Estimated by a model fitted to DFT

When Cmcm V2B3(010) on I-42d ZnGeAs2(100) is calculated with surrogate r2SCAN+rVV10 (remark: this method failed a lab check: work of separation), the work per unit area to separate the interface into two free surfaces is 2.8 J/m2. When KO (110) [Cmce] on HgF2 (100) [Fm-3m] is calculated with surrogate r2SCAN+rVV10, the work per unit area to separate the interface into two free surfaces is 1.2 J/m2. When Pd (100) [Fm-3m] on TmMg (110) [Pm-3m] is calculated with surrogate r2SCAN+rVV10, the work per unit area to separate the interface into two free surfaces is 4.6 J/m2. When Fm-3m Cu(110) on R-3m RbSmS2(0001) is calculated with surrogate r2SCAN+rVV10 (remark: this method failed a lab check: work of separation), the work per unit area to separate the interface into two free surfaces is 0.3 J/m2. When AuZn (100) [Pm-3m] on Ta (110) [Im-3m] is calculated with surrogate r2SCAN+rVV10, the work per unit area to separate the interface into two free surfaces is 3.7 J/m2. We ran surrogate r2SCAN+rVV10 on Ti8Se3 (001) [C2/m] on NbSb2 (001) [C2/m] and found that its work per unit area to separate the interface into two free surfaces is 2.8 J/m2. We ran surrogate r2SCAN+rVV10 on Ta2AlC (0001) [P6_3/mmc] on BaCO3 (100) [Pnma] (remark: this method failed a lab check: work of separation) and found that its work per unit area to separate the interface into two free surfaces is 1.4 J/m2. We ran surrogate r2SCAN+rVV10 on Ti5Se4 (100) [I4/m] on MgCu2 (110) [Fd-3m] and found that its work per unit area to separate the interface into two free surfaces is 1.2 J/m2. When W (110) [Im-3m] on SrN2O6 (110) [Pa-3] is calculated with surrogate r2SCAN+rVV10 (remark: this method failed a lab check: work of separation), the work per unit area to separate the interface into two free surfaces is 2.2 J/m2. When LuS (100) [Fm-3m] on Cu2ZnSnSe4 (001) [I-4] is calculated with surrogate r2SCAN+rVV10 (remark: this method failed a lab check: work of separation), the work per unit area to separate the interface into two free surfaces is 1.6 J/m2. We ran surrogate r2SCAN+rVV10 on RbCl (100) [Fm-3m] on CuBS2 (101) [I-42d] and found that its work per unit area to separate the interface into two free surfaces is 0.5 J/m2. We ran surrogate r2SCAN+rVV10 on FePt (001) [P4/mmm] on TmMg (100) [Pm-3m] and found that its work per unit area to separate the interface into two free surfaces is 4 J/m2. We ran surrogate r2SCAN+rVV10 on VB2 (10-12) [P6/mmm] on NbO (100) [Pm-3m] and found that its work per unit area to separate the interface into two free surfaces is 5.3 J/m2. We ran surrogate r2SCAN+rVV10 on Im-3m Li(110) on R-3m SrCN2(01-12) (remark: this method failed a lab check: work of separation) and found that its work per unit area to separate the interface into two free surfaces is 0.7 J/m2. When Rh (111) [Fm-3m] on Ba2PbO4 (112) [I4/mmm] is calculated with surrogate r2SCAN+rVV10 (remark: this method failed a lab check: work of separation), the work per unit area to separate the interface into two free surfaces is 1.9 J/m2. We ran surrogate r2SCAN+rVV10 on VFeSb (110) [F-43m] on InGaP2 (112) [P-4m2] [zincblende (110)] and found that its work per unit area to separate the interface into two free surfaces is 2.5 J/m2. When YSb (100) [Fm-3m] on Ag (110) [Fm-3m] is calculated with surrogate r2SCAN+rVV10, the work per unit area to separate the interface into two free surfaces is 1.3 J/m2. When C (0001) [P6_3/mmc] on ZnAs2 (100) [P2_1/c] is calculated with surrogate r2SCAN+rVV10 (remark: this method failed a lab check: work of separation), the work per unit area to separate the interface into two free surfaces is 0.3 J/m2. When Mo2N (100) [I4_1/amd] on YPd3 (100) [Pm-3m] is calculated with surrogate r2SCAN+rVV10, the work per unit area to separate the interface into two free surfaces is 3.8 J/m2. When V3B2 (100) [P4/mbm] on CoPt (001) [P4/mmm] is calculated with surrogate r2SCAN+rVV10, the work per unit area to separate the interface into two free surfaces is 5.4 J/m2. We ran surrogate r2SCAN+rVV10 on Co2AlSi2 (01-11) [P-3m1] on CuI (100) [F-43m] (remark: this method failed a lab check: work of separation) and found that its work per unit area to separate the interface into two free surfaces is 0.8 J/m2. When NiAl(110) on W-ended WC(0001) (tungsten carbide structure) is calculated with surrogate r2SCAN+rVV10 (remark: this method has passed no lab check, and failed one on pairs that react), the reversible work per unit area to separate the interface into two free surfaces is 4.4 J/m2. When I-42m Cu2CdGeTe4(001) on I4/mmm Ca4P2O(001) is calculated with surrogate r2SCAN+rVV10, the work per unit area to separate the interface into two free surfaces is 0.9 J/m2. We ran surrogate r2SCAN+rVV10 on Po (100) [Pm-3m] on Y6WO12 (10-11) [R-3] (remark: this method failed a lab check: work of separation) and found that its work per unit area to separate the interface into two free surfaces is 0.7 J/m2.